Approximate values from a learned model for materials that may not exist (not simulated directly).

ML-DFT (r2SCAN) run on Be5SeS4 in I-4m2 finished: ΔEf = -1.2 eV/atom
ML-r²SCAN+U run on Be4CuO4F in I-42m finished: CBM effective mass = 0.6 m₀
ML-r²SCAN+rVV10 with HSE06 band edges run on CaSe (100)/AlAs (100), coincidence cell 2 finished: valence band lineup (CaSe measured from AlAs) = -1.1 eV
ML-r²SCAN+rVV10 run on Bi2Sb2NO5F5 in Pnma finished: estimated band-gap energy = 3.4 eV
ML-DFT (r2SCAN) run on Ta5Fe in C2/m, (110) surface finished: work function Φ = 4.1 eV
ML-r²SCAN+rVV10 run on Ce3BeCrS7 in P63, T = 300 K finished: monoisotopic lattice thermal conductivity = 2.6 W/m·K
ML-DFT (r2SCAN) run on SmCoSi2 in R-3m finished: ΔEf = -0.7 eV/atom
ML-DFT (r2SCAN) run on Fe3PdSi4 in P-62m finished: mean linear CTE at room temperature = 10 10⁻⁶/K
ML-r²SCAN+rVV10 run on Sc2NbB4 in Imm2, (101)-oriented surface finished: work function Φ = 3.5 eV
ML-hybrid DFT (HSE06) run on Ca3Pt5 in Fdd2 finished: estimated band-gap energy = 0.0 eV
ML-hybrid DFT (HSE06) run on Al3BC in P63/mmc, (10-18)-oriented surface, from the bulk band edges finished: ionisation energy = 4.3 eV
ML-r²SCAN+rVV10 run on CuPd(110) on N-ended Ta2N(0001) (ε-Fe2N structure) (remark: this method failed a lab check) finished: work of separation = 2.2 J m⁻²
ML-r²SCAN+rVV10 run on amorphous GaSbTe (atomic ratio Ga:Sb:Te = 28:12:60) (remark: a learned potential made the glass) finished: Young modulus = 26 GPa
ML-DFT (r2SCAN) run on MgPdPtSn in Pmmm finished: ΔEf = -0.6 eV/atom
an ML model of the study of adsorption in HSE06+D4 (starting from r²SCAN's structures) run on VCrNi6 in Pmm2, (001)-oriented surface finished: adsorption energy of hydrogen from HSE06 with the D4 dispersion correction = -1.0 eV
an ML model of a dielectric-dependent hybrid+SOC run on La0.5Bi0.5Ga0.5Sc0.5O3/K0.5Ag0.5Ta0.5Nb0.5O3 on BaTiO3(001) (remark: this method failed a lab check) finished: conduction band lineup (K0.5Ag0.5Ta0.5Nb0.5O3 measured from La0.5Bi0.5Ga0.5Sc0.5O3) = -1.4 eV
ML-r²SCAN+rVV10 run on C6H6F2RbNO3S in P21/c finished: shear elastic modulus = 7 GPa
ML-r²SCAN with HSE06 band edges run on SrPbCdO4 in P2/m, cadmium on the strontium site, under the most favorable growth conditions for the defect (remark: further charges may be stable) finished: E_form (EF at midgap) = 0.4 eV
ML-HSE06+SOC run on GaAs1−xSbx (x = 0.875)/Al0.375Ga0.625As0.375Sb0.625, pseudomorphic on InP(110) (remark: this method failed a lab check) finished: conduction band lineup (Al0.375Ga0.625As0.375Sb0.625 measured from GaAs0.125Sb0.875) = 0.1 eV
ML-hybrid DFT (HSE06) run on SrPbTiSnS6 in P21/m, (103)-oriented surface, from the bulk band edges finished: ionisation energy = 5.8 eV
ML-DFT (r2SCAN) run on RuPd3Zn4 in Cmcm finished: ΔEf = -0.4 eV/atom
ML-DFT (r2SCAN) run on Sn-doped Ru at 500 K finished: free energy of grain boundary segregation = -0.7 eV
ML-r²SCAN+U run on BaBi4N9 in P2/c, neutral bismuth vacancy, Bi-rich finished: formation energy = 0.7 eV
ML-r²SCAN+U run on Ba8Ga4Fe3BiO20 in Cmc21 (remark: without LO-TO splitting) finished: highest optical phonon frequency at Γ = 750 1/cm
ML-DFT (r2SCAN) run on IrAuBe2 in Fm-3m, (111)-oriented surface finished: γ_surf = 1.7 J m⁻²
ML-r²SCAN+rVV10 run on Zr8Ta12Al5Co5 in C2/m finished: bulk elastic modulus = 159 GPa
ML-r²SCAN with HSE06 band edges run on anti-bixbyite magnesium phosphide, indium atom occupying a magnesium lattice site (remark: further charges may be stable) finished: transition level ε(1-/0) measured from the VBM = 2.1 eV
ML-DFT (r2SCAN) run on CeCo7Bi2Pd4Pt in Pnma, (100)-oriented surface finished: work function Φ = 4.1 eV
ML-r²SCAN+rVV10 run on Rb6AlSn13O5 in Cmce finished: estimated band-gap energy = 0.0 eV
ML-r²SCAN+rVV10 with HSE06 band edges run on CsSmSiS4 in P212121, P on S's site, in the growth that favours it most (remark: further charges may be stable) finished: E_form (EF at midgap) = 1.5 eV
ML-r²SCAN+rVV10 with HSE06 band edges run on cubic HfO2 (110)/MgTi2O5 (001) finished: valence band lineup (HfO2 measured from MgTi2O5) = 0.6 eV
ML-DFT (r2SCAN) run on Ca3BN3 in P212121, T = 300 K finished: monoisotopic lattice thermal conductivity = 4 W/m·K